# Learned estimates of DFT results for materials that may not exist (not calculations)

ML-r2SCAN+rVV10 with HSE06 band edges predicts that the Se(S) defect in Mg₃Se₂S (Cc, No. 9) (under the most favorable growth conditions for the defect) (remark: further charges may be stable) has a formation energy with Fermi level in mid gap of -0.06 eV.

an ML model of the study of a defect (r2SCAN, against HSE06's band edges, with one trapped carrier's self-interaction removed) predicts that the Bᵢ defect in TiSnO₄ (Cmmm, No. 65) (remark: further charges may be stable) has a defect's formation energy in mid-gap, under the growth that favours it of -1.49 eV.

ML-r2SCAN+rVV10 with HSE06 band edges gives the Al(Mg) defect in ordered Mg₀.₅Zn₀.₅Se (Pna2₁, No. 33) (under the most favorable growth conditions for the defect) (remark: further charges may be stable) a formation energy with Fermi level in mid gap of -0.32 eV.

ML-r2SCAN with HSE06 band edges gives K on Ba's site in BaMg3(CO3)4 (R32) (in the growth that favours it most) (remark: further charges may be stable) a formation energy with Fermi level in mid gap of -1.36 eV.

ML-r2SCAN with HSE06 band edges predicts that the V(Na) defect in NaBeN (P2₁/c, No. 14) (under the most favorable growth conditions for the defect) (remark: further charges may be stable) has a formation energy with Fermi level in mid gap of 1.48 eV.

ML-r2SCAN with HSE06 band edges predicts that the Mg(Be) defect in ordered BeSn₀.₅Si₀.₅As₂ (I4̄, No. 82) (under the most favorable growth conditions for the defect) (remark: further charges may be stable) has a formation energy with Fermi level in mid gap of 0.40 eV.

an ML model of the study of a defect (r2SCAN, against HSE06's band edges) predicts that the Cᵢ defect in AgZn₂GaTe₄ (I4̄2m, No. 121) (remark: further charges may be stable) has a defect's formation energy in mid-gap, under the growth that favours it of 4.60 eV.

an ML model of the study of a defect (r2SCAN, against HSE06's band edges) gives the Cuᵢ defect in ordered In₁.₅Al₀.₅O₃ (R3̄, No. 148) (remark: further charges may be stable) a defect's formation energy in mid-gap, under the growth that favours it of 1.71 eV.

ML-r2SCAN+rVV10 with HSE06 band edges predicts that the In(S) defect in LaPS₄ (I4₁/acd, No. 142) (under the most favorable growth conditions for the defect) (remark: further charges may be stable) has a formation energy with Fermi level in mid gap of 2.37 eV.

an ML model of the study of a defect (r2SCAN, against HSE06's band edges) predicts that B on Si's site in Ac3Si6N11 (P-421m) (remark: further charges may be stable) has a defect's formation energy in mid-gap, under the growth that favours it of 1.49 eV.

ML-r2SCAN with HSE06 band edges gives the Co(Mg) defect in MgCN₂ (P6₃/mmc, No. 194) (under the most favorable growth conditions for the defect) (remark: further charges may be stable) a formation energy with Fermi level in mid gap of 2.01 eV.

an ML model of the study of a defect (r2SCAN+rVV10, against HSE06's band edges) gives the O(Se) defect in In₂Se₅ (C2/m, No. 12) (remark: further charges may be stable) a defect's formation energy in mid-gap, under the growth that favours it of 0.91 eV.